Estimated by a model fitted to DFT

baddeleyite-type HfO2, Hf-site Si paired with Hf-site Sc (SiHf–ScHf)
functional: estimated HSE
remark: shallow levels aren't counted
(2−/3−) thermodynamic transition level above the valence band edge: 5.25 eV

CaF2 in Fm-3m, vanadium at an interstitial site paired with Ca-site Mn
functional: surrogate HSE
remark: shallow levels aren't counted
(−/2−) thermodynamic transition level above the valence band edge: 8.96 eV

hexagonal La2O3, O-site Si paired with La-site Na (SiO–NaLa)
functional: surrogate HSE
remark: shallow levels aren't counted
(2−/3−) thermodynamic transition level above the valence band edge: 3.85 eV

theta-Al2O3, Al-site Si paired with O-site C (SiAl–CO)
functional: ML-estimated HSE
remark: shallow levels aren't counted
(5+/4+) thermodynamic transition level above the valence band edge: 1 eV